Machine-learning estimates, not calculations

4H-SiC, aluminum replacing silicon complexed with interstitial lithium
functional: ML-estimated HSE06
binding energy (positive if they attract) (between neutral defects): 3.74 eV

bixbyite In2O3, aluminum replacing indium complexed with interstitial nitrogen
functional: ML-predicted HSE06
binding energy (positive if they attract) (Al_In(0) + N_i(0) → Al_In–N_i(0)): 0.55 eV